Estimated by a model fitted to DFT

Sn on C's site next to interstitial K in C (Fd-3m) was studied in surrogate HSE06 hybrid DFT (remark: shallow levels aren't counted), where its ε(+/-) − E_v equals 5.12 eV.

Within ML-HSE06 hybrid DFT, Be_Zr–Y_Zr in monoclinic zirconia (remark: shallow levels aren't counted) is found to have an ε(+/0) − E_v of 0.71 eV.

Within ML-estimated HSE06 hybrid DFT, a pair made of a substitutional K impurity at the Ti site and a substitutional Mo impurity at the Ti site in anatase (TiO2) (remark: shallow levels aren't counted) is found to have an ε(2+/+) − E_v of 1 eV.

Within ML-HSE06 hybrid DFT, Mg_Hf–O_i in monoclinic hafnium oxide (P21/c) (remark: shallow levels aren't counted) is found to have an ε(+/0) − E_v of 0.83 eV.

In on Si's site next to interstitial vanadium (V, which isn't a vacancy) in diamond cubic Si (Fd-3m) was studied in ML-estimated HSE06 hybrid DFT (remark: shallow levels aren't counted), where its ε(+/0) − E_v equals 0.85 eV.

Within ML-HSE06 hybrid DFT, F on As's site next to Ga on As's site in zinc-blende GaAs (F-43m) (remark: shallow levels aren't counted) is found to have an ε(2+/+) − E_v of 0.03 eV.

Sn on Si's site next to interstitial N in alpha-quartz SiO2 (P3221) was studied in ML-predicted HSE06 hybrid DFT (remark: shallow levels aren't counted), where its ε(2+/+) − E_v equals 0.79 eV.

Within surrogate HSE06 hybrid DFT, Mg_Y–Cu_i in bixbyite yttrium oxide (remark: shallow levels aren't counted) is found to have an ε(2+/+) − E_v of 0.79 eV.

Ag on Si's site next to N on C's site in 4H-SiC (P63mc) was studied in ML-HSE06 hybrid DFT (remark: shallow levels aren't counted), where its ε(-/2-) − E_v equals 1.95 eV.

N_Ge–Ni_i in zincblende Si0.5Ge0.5 (F-43m) (ordered alloy) was studied in ML-HSE06 hybrid DFT (remark: shallow levels aren't counted), where its ε(0/-) − E_v equals 0.63 eV.

Within ML-predicted HSE06 hybrid DFT, As on Zn's site next to In on Zn's site in wurtzite ZnO (P63mc) (remark: shallow levels aren't counted) is found to have an ε(3+/2+) − E_v of 0.92 eV.

Within surrogate HSE06 hybrid DFT, Be on Zr's site next to Ca on Si's site in ZrSiO4 (I41/amd) (remark: shallow levels aren't counted) is found to have an ε(+/0) − E_v of 0.82 eV.

Ti_In–Co_i in IGZO (P2/m) (ordered alloy) was studied in surrogate HSE06 hybrid DFT (remark: shallow levels aren't counted), where its ε(3+/2+) − E_v equals 1.54 eV.

Within ML-HSE06 hybrid DFT, In_Al–Se_N in aluminum nitride (remark: shallow levels aren't counted) is found to have an ε(+/0) − E_v of 5.03 eV.

Within ML-estimated HSE06 hybrid DFT, Re_Al–Al_i in sapphire (alumina) (remark: shallow levels aren't counted) is found to have an ε(5+/4+) − E_v of 1.82 eV.

Si_Te–Cu_i in zinc telluride was studied in ML-estimated HSE06 hybrid DFT (remark: shallow levels aren't counted), where its ε(+/-) − E_v equals 0.36 eV.

Cl_P–Si_Ga in gallium phosphide was studied in estimated HSE06 hybrid DFT (remark: shallow levels aren't counted), where its ε(2+/+) − E_v equals 0.9 eV.

Within ML-HSE06 hybrid DFT, As on Ti's site next to S on O's site in tetragonal SrTiO3 (I4/mcm) (remark: shallow levels aren't counted) is found to have an ε(5+/3+) − E_v of 1.24 eV.

I_O–N_O in beta-gallium oxide was studied in surrogate HSE06 hybrid DFT (remark: shallow levels aren't counted), where its ε(4+/3+) − E_v equals 0.46 eV.

Within estimated HSE06 hybrid DFT, Co_i–O_i in cubic scandium oxide (remark: shallow levels aren't counted) is found to have an ε(0/-) − E_v of 3.46 eV.

C on N's site next to P on N's site in β-Si3N4 (P63/m) was studied in ML-HSE06 hybrid DFT (remark: shallow levels aren't counted), where its ε(+/0) − E_v equals 1.97 eV.

Within ML-estimated HSE06 hybrid DFT, Zn on Ge's site next to Zn on Ge's site in diamond-cubic Ge (Fd-3m) (remark: shallow levels aren't counted) is found to have an ε(2-/3-) − E_v of 0.49 eV.

Within ML-HSE06 hybrid DFT, In_Ca–Ta_Ca in cubic calcium fluoride (remark: shallow levels aren't counted) is found to have an ε(4+/3+) − E_v of 3.82 eV.

K_i–Mn_i in magnesium oxide was studied in ML-HSE06 hybrid DFT (remark: shallow levels aren't counted), where its ε(5+/4+) − E_v equals 0.6 eV.